# Predictions of a model fitted to DFT (not simulated directly)

Calculations on Al3Fe3Pd32Rh4 (P312, No. 149) with ML-r2SCAN yield a reflectance (633 nm) of 68.5 %. Calculations on La4Pd12Ge (Im-3m) with ML-r2SCAN yield a reflectance (633 nm) of 44.7 %. Calculations on MgV2Rh3 (P4/mmm) with ML-r2SCAN yield a reflectance (633 nm) of 62.2 %. With ML-r2SCAN, we obtain for Ba3PtGa3Sn2 (P-62m, No. 189) a reflectance (633 nm) of 55.2 %. Calculations on AcScC4 (P6/mmm, No. 191) with ML-r2SCAN yield a reflectance (633 nm) of 73.9 %. Calculations on CaYPd6B (F-43m, No. 216) with ML-r2SCAN yield a reflectance (633 nm) of 56.6 %. Calculations on Zr2SiAs (P63/mmc, No. 194) with ML-r2SCAN yield a reflectance (633 nm) of 47.0 %. With ML-r²SCAN+rVV10, we obtain for InTa2Te4 (I-42d, No. 122) a reflectance (633 nm) of 37.9 %. With ML-r2SCAN, we obtain for CeCoSi (P4/nmm, No. 129) a reflectance (633 nm) of 50.9 %. Calculations on ordered CaMg0.5Zn1.5 (P63/mmc, No. 194) with ML-r2SCAN yield a reflectance (633 nm) of 77.7 %. Calculations on Hf3Th9Sc4C3N4 (I4mm, No. 107) with ML-r2SCAN yield a reflectance (633 nm) of 53.2 %. Calculations on Ba3CuGa2 (C2, No. 5) with ML-r2SCAN yield a reflectance (633 nm) of 51.2 %. Calculations on WV2Rh (Ama2, No. 40) with ML-r2SCAN yield a reflectance (633 nm) of 67.6 %. Calculations on YIrSi4 (Pbam) with ML-r2SCAN yield a reflectance (633 nm) of 49.4 %. Calculations on ScSb3 (Pmmn) with ML-r2SCAN yield a reflectance (633 nm) of 60.6 %. With ML-r2SCAN, we obtain for Co3Si2Al2 (R-3m, No. 166) a reflectance (633 nm) of 47.7 %.